These calculated values have been blurred a little, so none is exact.

Checked the approximate r²SCAN migration energy along [0 1 0] for migration of the Pt interstitial in β-gallia (C2/m, monoclinic, neutral) and got about 0.4 eV.
For migration of the Na interstitial in bixbyite scandium(III) oxide (Ia-3, cubic, +1 charge state), the approximate r²SCAN barrier to long-range migration in three dimensions is about 1.50 eV.
Property: barrier to long-range migration in three dimensions; system: migration of the Si interstitial in zincblende indium(III) phosphide (F-43m, cubic, +2 charge state); approximate HSE06 value: 0.99 eV.
Turning to migration of the $\mathrm{Cu_{Zn}}$–$\mathrm{V_{Zn}}$ pair in zincblende zinc telluride (F-43m, cubic, -2 charge state, unpaired electrons: 1) (remark: At the lowest form or the saddle a carrier is only weakly bound, and spreads over much of the supercell), the approximate r²SCAN barrier to long-range migration in three dimensions amounts to about 1.53 eV.
If you need the (0 0 1) in-plane migration barrier for migration of the Ag interstitial in hexagonal lanthanum(III) oxide (P-3m1, trigonal, +1 charge state), approximate HSE06 gives about 1.2 eV.
